Surrogate-model predictions for known or invented materials (not first-principles results):

Crystal	Space group	Functional	Result
Pd2MnSn	Fm-3m	ML-r2SCAN meta-GGA	plasma energy ħω_p 6.78 eV
SiAuTe₄	P2/c, no. 13	ML-r2SCAN+rVV10	bulk modulus K 25.7 GPa
Dy₃RhCTe	P2₁/m, no. 11	ML-r2SCAN+rVV10	E_form -0.95 eV/atom
Ca2Mn4Ge2C4O19	R-3	ML-r2SCAN+U	hole mass 12.3 m₀